Estimates, from a fitted model

For each compound: ML-estimated enthalpy of formation [eV/atom]; ML-estimated hardness H [gigapascals]
Al3GeI9Br2Cl18: -0.85, 1.07
Au<sub>2</sub>MoSi: -0.03, 3.71
scandium tribromide: -1.99, 0.93
K<sub>3</sub>BN<sub>2</sub>: -0.59, 1.60
MgGa<sub>2</sub>F<sub>8</sub> (No. 164): -3.18, 4.62
Hf<sub>2</sub>W (No. 139): -0.06, 3.25
Bi<sub>3</sub>B<sub>5</sub>F<sub>12</sub>: -2.42, 2.71
Ge<sub>6</sub>Se<sub>2</sub>F<sub>4</sub>: -1.10, 1.78